Estimates, from a fitted model

ML-estimated stiffness coefficient C12 [GPa]:
Cs₂SBr₆ (Fm3̄m) | 10
Zn₂Si (Fm3̄m) | 49
Y₅Cu₂ | 34
MgRu₂ (Fd3̄m) | 150
Pt₀.₃₁Rh₀.₆₉ | 200
Fe₀.₅Mn₀.₅ | 90
Cr₀.₀₃Ti₀.₉₇ | 90
Hg0.6Cd0.4Cl2 | 16
Ti₀.₆₆Mn₂.₃₄ | 38
Nb₃.₄₅Fe₉.₅₅ | 140
Rb₃SrYCd₃F₁₄ | 36
CsSe (Fm3̄m) | 6.9
AlGaSe3 | 18
Dy0.5Ho0.5 | 27
Fe₂.₆₈Ni₁.₃₂ (Fm3̄m) | 110
MnAlPt₂ | 150
Ni0.8Au0.2 | 150
BaFeSnAs₃O₁₂ | 57
RbCl₀.₅Br₀.₅ | 6.7
Mo₅SiB₁.₇Ge₀.₃ | 170
SeF6 (Im-3m) | 3.0
MgP₂ | 38
Cs₀.₈₅Rb₀.₁₅Bi₂ | 24
Cr₂Eu₃Ge₃O₁₂ | 80
Mo₃Sb₅.₈Te₁.₂ | 74
Fe₀.₁₈₈Zn₀.₇₅₂O | 130
SrAgF3 | 47
Sr(HO)₂ | 29
La2CoF8 | 56
TiCr₄Cd₂S₁₀ | 66
Fe₄.₀₃Ni₂.₉₇ | 130
MnAlPd₂ | 130